# Surrogate-model predictions for known or invented materials (not first-principles results)

crystal, symmetry, theory, result
Sr2BiSbO6, C2/m, ML-DFT (r2SCAN), high-frequency relative permittivity 4.64
1212-type TlBa2PrCu2O7, -, ML-hybrid DFT (HSE06), high-frequency relative permittivity 5.03
BaCaMgTe3, "R3m, No. 160", ML-DFT (r2SCAN), high-frequency relative permittivity 5.79
Rb4MgCdPb2, "C2/m, No. 12", ML-hybrid DFT (HSE06), high-frequency relative permittivity 9.9
LaTa5O12, "R-3m, No. 166", ML-hybrid DFT (HSE06), high-frequency relative permittivity 6.13
LuGaN2, R-3m, ML-DFT (r2SCAN), r2SCAN electronic dielectric constant 7.42
Ca6Co5O15, C2, "ML-HSE06, on the structure from r2SCAN+U", high-frequency relative permittivity 5.01
Ba2U2O7, "P4/mnc, No. 128", ML-hybrid DFT (HSE06), high-frequency relative permittivity 4.08
Nd2TeSe2, P-1, ML-r2SCAN and r2SCAN+rVV10, high-frequency relative permittivity 7.48
Cs4SrNi3F12, R-3m, ML-r2SCAN+U and HSE06, high-frequency relative permittivity 2.33
Li2Mg3PaSe6, C2/m, ML-DFT (r2SCAN), r2SCAN electronic dielectric constant 5.90
Sr2Ge2S5, C2, ML-hybrid DFT (HSE06), high-frequency relative permittivity 5.10
Hf2PdPtAlSb, "R3m, No. 160", ML-hybrid DFT (HSE06), high-frequency relative permittivity 15.3
Na2AcInSe4, "Ama2, No. 40", ML-DFT (r2SCAN), r2SCAN electronic dielectric constant 5.28
Zn2Al4GeSiP8, "Pm, No. 6", ML-DFT (r2SCAN), r2SCAN electronic dielectric constant 8.6
CaAg2ZnF8, "P-1, No. 2", ML-hybrid DFT (HSE06), high-frequency relative permittivity 2.68